Machine-learning estimates, not calculations

Task: estimate the ML-estimated HSE06 result for Ca on Hf's site next to interstitial Fe in monoclinic HfO2 (P21/c) (remark: shallow levels aren't counted).
Answer: (-1/-2) double acceptor level above the valence band 4.21 eV